{"compound": "trigonal TlMnCrCl₆", "space_group": "P312", "method": "ML-r2SCAN+U+rVV10 and HSE06", "ε(0)": 8}